Properties predicted by machine learning for real and hypothetical materials (not simulated directly).

Task: estimate the ML-r2SCAN+rVV10 shifted to the HSE06 gap result for Cd2RbCs3Fr2Se5 [I-4m2].
Answer: predicted absorption edge offset above E_g 0.13 eV

Task: estimate the ML-r2SCAN+U shifted to the HSE06 gap result for NbTiF6 [P-1].
Answer: predicted absorption edge offset above E_g 0.14 eV

Q: What does ML-r2SCAN shifted to the HSE06 gap give for huntite-type GdAB?
A: The predicted absorption edge offset above E_g is 0.12 eV.

Task: estimate the ML-r2SCAN+U+rVV10 shifted to the HSE06 gap result for C8H18N2O12Se2Rh2 [P-1].
Answer: predicted absorption edge offset above E_g 0.06 eV